Calculated results with some random noise added

* silicon, O at an interstitial site and one Pt atom in place of a host Si atom side by side: approximate HSE06 pair binding energy (Pt_Si(-1) + O_i(0) → Pt_Si–O_i(-1)) 1 eV
* periclase (MgO), O monovacancy next to a single O vacancy: approximate HSE06 binding energy at E_F = the conduction band's bottom 0.25 eV
* ferroelectric orthorhombic HfO2, Sc_Hf-Sc_Hf complex: approximate HSE06 binding energy of the 0 complex 1.41 eV
* Al2O3 [R-3c], migration of interstitial gallium, corundum, charge +3: approximate r2SCAN migration barrier (in all three dimensions) 3.33 eV
* SiC [P63mc], Si-site As with an adjacent Si vacancy carrying total charge -2, 4H, unpaired electrons: 1: approximate r2SCAN migration barrier (within the (0 0 1) plane) 2.86 eV
* GeO2 [P42/mnm], -5 state of Al on Ge moving with a neighbouring V_Ge, rutile: approximate r2SCAN (remark: The guest and the vacancy have formal charges of one sign, so they may repel, and be kept together only by the definition) hopping barrier for long-range diffusion (along [1 -1 0]) 2.7 eV
* Hf0.5Zr0.5O2 in hafnia's polar orthorhombic form, with Hf and Zr in alternate (001) planes, Y occupying one Zr site as a nearest neighbour of substitutional Y on the Hf site: approximate HSE06 transition level for 0/-2 relative to the VBM 1.04 eV
* InP [F-43m], migration of interstitial N, zinc-blende, charge 0, unpaired electrons: 1: approximate r2SCAN (remark: In r2SCAN, at the highest saddle, a mostly filled level lies 0.20 eV above the host's conduction edge, so with that method's gap the defect may not hold this charge there) long-range migration barrier (in all three dimensions) 1.72 eV
* β-Ga2O3 [C2/m], germanium at a gallium site beside iron in place of one gallium atom: approximate HSE06 binding energy (Fermi level at the conduction band's bottom) -0.09 eV
* α-quartz SiO2, nearest-neighbor pair of interstitial oxygen and zirconium in place of one silicon atom: approximate HSE06 binding energy of the complex formed via Zr_Si(0) + O_i(+1) → Zr_Si–O_i(+1) 1.07 eV
* SiGe, ordered as zinc blende (the real alloy is random), P_Si-F_i pair: approximate HSE06 (remark: P_Si(+1) can rearrange into a lower defect; F_i can rearrange into a lower defect) binding energy of the neutral pair 0.93 eV
* NiSi [Pnma], Zr migration by the vacancy mechanism, orthorhombic, on Ni's site, paired with a vacancy of Ni: approximate r2SCAN rate-limiting migration barrier (along [0 1 0]) 2.12 eV
* bixbyite In2O3, Sn occupying one In site and O at an interstitial site on neighbouring sites: approximate HSE06 thermodynamic +1/-1 level above the valence band 2.15 eV
* alpha-BeO, substitutional boron on the beryllium sublattice next to a lithium atom occupying a beryllium site: approximate HSE06 binding energy of the +1 complex -0.05 eV
* rhombohedral LaAlO3, vacancy on the O site beside Hf on the Al site: approximate HSE06 equilibrium binding energy at the valence band's top -1.03 eV
* monoclinic ZrO2 [P21/c], nearest-neighbour configuration of Ca on the Zr sublattice and a single Al atom replacing Zr: approximate HSE06 (remark: the host may rearrange around Al_Zr–Ca_Zr(+1); a lower state of Al_Zr–Ca_Zr(+1) may be missing; the host may rearrange around Al_Zr(+1); the host may rearrange around Ca_Zr(0)) binding energy (positive if they attract) (Al_Zr(+1) + Ca_Zr(0) → Al_Zr–Ca_Zr(+1)) 1.1 eV
* C-type Y2O3, Ca on Y's site next to N on O's site: approximate HSE06 distance of the +2/+1 level below the conduction band 4.08 eV
* hafnon, HfSiO4, C_O–V_O pair with charge -2: approximate r2SCAN (remark: At the highest saddle the closed shell isn't the lowest electronic state) migration enthalpy (along [0 1 0]) 4.24 eV
* β-Si3N4, complex of Ge at a site normally held by Si and Ge at a site normally held by Si at nearest-neighbour separation: approximate HSE06 pair binding energy for a Fermi level at the valence band's top -0.16 eV
* zinc-blende GaSb, Be_Ga-H_i pair: approximate HSE06 (remark: at or just beyond a band edge in HSE06) energy of the 0/-2 transition above the valence band top 1.21 eV
* wurtzite GaN, Si in place of one Ga atom beside substitutional Mn on the Ga sublattice: approximate HSE06 binding energy of the neutral pair 1.89 eV
* h-BN, single B vacancy directly beside a single C atom replacing B: approximate HSE06 (remark: v_B can rearrange into a lower defect) binding energy (positive if they attract) (C_B(0) + v_B(-1) → C_B–v_B(-1)) 3.6 eV
* rutile SnO2, substitutional fluorine on the oxygen sublattice paired with zinc replacing a tin atom: approximate HSE06 binding energy, neutral complex from neutral partners 3.5 eV
* C [Fd-3m], complex of beryllium in place of one carbon atom and sulfur substituting for carbon: approximate HSE06 Fermi-level-dependent binding energy at the valence band's top 2.64 eV